Estimates for ideal, clean interfaces

crystal  functional  remark  work of separation W_sep [J/m2]
Ta₂Si(112) with a CuZn(110) overlayer  ML-estimated r2SCAN+rVV10  this method has passed no lab check, and failed one on pairs that react  3.2
Cmcm Nb2B3(111) on I-42m V3S(110)  ML-estimated r2SCAN+rVV10  -  3.9
cubic LuRh₂(110)/monoclinic Sr₂B₂O₅(001)  ML-estimated r2SCAN+rVV10  this method failed a lab check: work of separation  1.4
PbFCl-type NdSF(001)/tetragonal BiOI(001)  ML-estimated r2SCAN+rVV10  -  0.4
rhombohedral Ti₈C₅(011̄5)/hexagonal Ti(0001)  ML-estimated r2SCAN+rVV10  -  4.3
rhombohedral Sr₂NBr(0001)/rhombohedral RbSmS₂(112̄0)  ML-estimated r2SCAN+rVV10  -  0.5
L12 ThRh₃(110)/hexagonal Mg(101̄1)  ML-estimated r2SCAN+rVV10  -  3.6
cubic VN(100)/cubic KCl(110)  ML-estimated r2SCAN+rVV10  this method failed a lab check: work of separation  0.4
I-43m Pd16S7(110) on Fd-3m C(110)  ML-estimated r2SCAN+rVV10  this method failed a lab check: work of separation  3.4
hexagonal La(0001)/hexagonal LaSeF(101̄2)  ML-estimated r2SCAN+rVV10  this method failed a lab check: work of separation  1.4
orthorhombic Nb₂C(100)/hexagonal GaN(101̄0)  ML-estimated r2SCAN+rVV10  this method failed a lab check: work of separation  3.7
rhombohedral Sr₂NBr(0001)/tetragonal TeO₂(110)  ML-estimated r2SCAN+rVV10  -  0.6
cubic TmAu(110)/tetragonal CuGaSe₂(101)  ML-estimated r2SCAN+rVV10  this method failed a lab check: work of separation  1.8
cubic Pd₃Sn(111)/cubic Ca(110)  ML-estimated r2SCAN+rVV10  -  2.2
cubic Nb₃Sn(111)/fcc Rh(100)  ML-estimated r2SCAN+rVV10  -  5
cubic Sc₃InN(100)/hexagonal Nb₂AlC(101̄0)  ML-estimated r2SCAN+rVV10  -  2.2